Machine-learning estimates for possibly hypothetical materials (not simulated directly)

Co24CuNi3Au4 (space group Imma, No. 74); ML-r2SCAN meta-GGA; shear modulus: 71 GPa
Ba3In4Bi3As(1 0 -1) surface (space group P21/m, No. 11); ML-GGA-PBEsol; electron work function: 3.31 eV